Zn8Te7S (space group F-43m, No. 216) was studied in ML-r2SCANh, of the electrons alone, at long wavelengths, where its Δn equals 0.00. Within ML-HSE06, KTmSe2 (space group R-3m, No. 166) is found to have an index of refraction (n) of 2.2. ScPaZr2O8 (space group I-4m2, No. 119) was studied in ML-r2SCAN shifted to the HSE06 gap with spin–orbit coupling, where its theoretical maximum power conversion efficiency of a 0.5 μm thick solar cell from direct absorption equals 0 %. Within ML-r2SCAN shifted to the HSE06 gap with spin–orbit coupling, Sr2SnS3 (space group C2/c, No. 15) is found to have a theoretical maximum power conversion efficiency of a 0.5 μm thick solar cell from direct absorption of 14 %.